Estimates, from a fitted model

Columns: ML-estimated bulk modulus [gigapascals]; ML-estimated thermal expansion coefficient [×10⁻⁶ K⁻¹]; ML-estimated enthalpy of formation ΔH_f [eV/atom]; ML-estimated average volume per atom [Å³/atom]
Ta0.6Ti2.4Al1.1C1.8 is 172, 8.3, -0.81, 13.06
Ba8Sr2ScNb5O24 is 101, 10.8, -3.27, 15.45
Hg2TeCl is 27.5, 38.4, -0.40, 28.8
Ni5SbAs is 161, 14.1, -0.28, 12.97
osmium tribromide is 19.2, 25.2, -0.36, 26.7
BaYbSi4N7 is 177, 5.2, -1.52, 11.81
CaScRu is 62, 13.0, -0.32, 23.1
Ta1.9V0.1Co is 234, 8.0, -0.18, 15.32
manganese disilicide is 152, 11.0, -0.28, 12.21
ScO12 is 13.7, 25.2, -0.50, 14.76
Pt2S3N is 59, 11.0, -0.14, 17.37
ZnGeF6 is 25.9, 21.4, -2.74, 12.07
Nd3Ga12Co4 is 101, 14.3, -0.53, 16.88
tetragonal Ta3Cu [P4/mmm, #123] is 204, 7.4, 0.03, 16.70
CrPbS4 is 40.2, 11.9, -0.53, 21.1
Mg2CoH6 is 71, 19.7, -0.27, 7.33
Ag3In2Au is 81, 23.1, -0.09, 18.72
trigonal Rb2P18Si17 [P31m, #157] is 42.4, 8.5, -0.34, 21.5
NiBiSO is 81, 14.4, -0.75, 16.34
silver trifluoride is 21.4, 24.5, -1.01, 13.76
Ag2RhO3 is 126, 9.3, -0.53, 12.83
Pr0.85La0.15FeO3 is 172, 9.9, -2.83, 12.15
Sc3TaFe8 is 150, 11.6, -0.23, 14.08
RbTi2Ba2InS8 is 27.1, 16.6, -1.65, 27.1